{"compound": "O in Al at 400 K", "method": "ML-r2SCAN", "free energy of solute segregation to grain boundaries [eV]": -0.4}